{"compound": "Pd4Pt4S", "space_group": "I4/mmm", "method": "ML-r²SCAN", "energy of formation [eV/atom]": -0.04}
{"compound": "non-crystalline SiO2-In2O3-Sc2O3 (molar ratio 57.1:22.1:20.7)", "method": "ML-r2SCAN with HSE06's shift", "remark": "a learned potential made the glass; this method failed a lab check", "predicted Tauc gap [eV]": 4.49}